compound, theory, remark, work of interfacial separation [J/m^2]
Nb (111) [Im-3m]/LaZn (110) [Pm-3m], ML-r2SCAN+rVV10, this method failed a lab check, 2.83
Mo3Ge (110) [Pm-3n]/B4C (010) [Cm], ML-r2SCAN+rVV10, this method failed a lab check, 5.06
BaPd (010) [Cmcm]/BaWO4 (001) [I41/a], ML-r2SCAN+rVV10, this method failed a lab check, 0.55
"CdS (110) [F-43m]/InF3 (10-14) [R-3c], fit 2", ML-r2SCAN+rVV10, this method failed a lab check, 1.08
LaLuO3 (001) [Pnma]/Cu2SiS3 (010) [Cc], ML-r2SCAN+rVV10, this method failed a lab check, 1.69
Pmn21 Cu2MgSiS4(010) on P21/c XeF3(010), ML-r2SCAN+rVV10, this method failed a lab check, 0.57
V2AlC (0001) [P63/mmc]/Sb2Te3 (0001) [R-3m], ML-r2SCAN+rVV10, this method failed a lab check, 2.32
Mo2C (111) [Pbcn]/CuAlO2 (01-12) [R-3m], ML-r2SCAN+rVV10, this method failed a lab check, 1.83
TiN (100) [Fm-3m]/AgAlS2 (110) [I-42d], ML-r2SCAN+rVV10, this method failed a lab check, 0.85
R-3m Ba3Nb2O8(01-12) on R-3m LaCuO2(01-12), ML-r2SCAN+rVV10, this method failed a lab check, 0.95
BaPd (010) [Cmcm]/K3AuO (100) [Pm-3m], ML-r2SCAN+rVV10, this method failed a lab check, 0.66
BaAgSb (0001) [P63/mmc]/MoO2 (010) [P21/c], ML-r2SCAN+rVV10, this method failed a lab check, 1.01
P63/mmc Zr2N2S(0001) on Pnma SrIn2O4(001), ML-r2SCAN+rVV10, this method failed a lab check, 1.62
MnPt (001) [P4/mmm]/Ca3V2O8 (201) [C2/m], ML-r2SCAN+rVV10, this method failed a lab check, 1.42
AlP (110) [F-43m]/Ga2O3 (100) [C2/m], ML-r2SCAN+rVV10, this method failed a lab check, 0.79
SrHfO3 (010) [Pnma]/MgNb2O6 (100) [Pbcn], ML-r2SCAN+rVV10, this method failed a lab check, 2.31
SiO2 (10-10) [P3221]/Ta3N5 (001) [Cmcm], ML-r2SCAN+rVV10, this method failed a lab check, 2.96
"Al (100) [Fm-3m]/SiO2 (10-11) [P3221], fit 2", ML-r2SCAN+rVV10, this method failed a lab check, 1.89
"Fm-3m LiBr(100) on Pnnm CaCl2(010), fit 2", ML-r2SCAN+rVV10, this method failed a lab check, 0.30
MoTe2 (001) [P21/m]/Lu2Ti2O7 (100) [Fd-3m], ML-r2SCAN+rVV10, this method failed a lab check, 0.31
Cmc21 Sr2Nb2O7(010) on R-3m RbNdS2(0001), ML-r2SCAN+rVV10, this method failed a lab check, 0.37
Cs2SnCl6 (100) [Fm-3m]/As2Se3 (010) [P21/c], ML-r2SCAN+rVV10, this method failed a lab check, 0.20
"SiGe (110) [F-43m]/BaO (100) [Fm-3m], fit 2", ML-r2SCAN+rVV10, this method failed a lab check, 0.76
"TiRe (110) [Pm-3m]/PtSn2 (110) [Fm-3m], fit 4", ML-r2SCAN+rVV10, this method failed a lab check, 3.03